Q: What does ML-r2SCAN meta-GGA give for amorphous In64Sb13Ga12Zn11 oxide (remark: a learned potential made the glass)?
A: The static dielectric constant is 15.

Q: What does ML-r2SCAN meta-GGA give for amorphous Si67Mg33 oxynitride with 72% N (remark: a learned potential made the glass)?
A: The static dielectric constant is 9.

Task: estimate the ML-r2SCAN meta-GGA result for amorphous Mg42Zn42Ga16 oxide (remark: a learned potential made the glass).
Answer: static dielectric constant 11

Task: estimate the ML-r2SCAN meta-GGA result for amorphous Na-doped SiO2 (9 cation % Na) (remark: a learned potential made the glass).
Answer: static dielectric constant 4.3

Q: What does ML-r2SCAN meta-GGA give for amorphous Hf51Ti28Sr21 oxide (remark: a learned potential made the glass)?
A: The static dielectric constant is 19.

Q: What does ML-r2SCAN meta-GGA give for a-In-Hf-Al-O (cation ratio In:Hf:Al = 43:30:27) (remark: a learned potential made the glass)?
A: The static dielectric constant is 15.

Task: estimate the ML-r2SCAN meta-GGA result for amorphous Si35Ca33P32 oxide (remark: a learned potential made the glass).
Answer: static dielectric constant 6.7

Task: estimate the ML-r2SCAN meta-GGA result for amorphous germanium-antimony-tellurium (30 at.% Ge, 13 at.% Sb and 57 at.% Te) (remark: a learned potential made the glass).
Answer: static dielectric constant 38

Q: What does ML-r2SCAN meta-GGA give for amorphous antimony-selenium-sulfur (53 at.% Sb, 41 at.% Se and 6 at.% S) (remark: a learned potential made the glass)?
A: The static dielectric constant is 33.

Q: What does ML-r2SCAN meta-GGA give for a-ITZO (Zn:In:Sn = 36:35:29) (remark: a learned potential made the glass)?
A: The static dielectric constant is 15.

Task: estimate the ML-r2SCAN meta-GGA result for amorphous C42Si36Ni22 at 2.308 g/cm³ (remark: a learned potential made the glass).
Answer: static dielectric constant 14

Q: What does ML-r2SCAN meta-GGA give for amorphous germanium-tellurium-selenium (36 at.% Ge, 47 at.% Te and 17 at.% Se) (remark: a learned potential made the glass)?
A: The static dielectric constant is 21.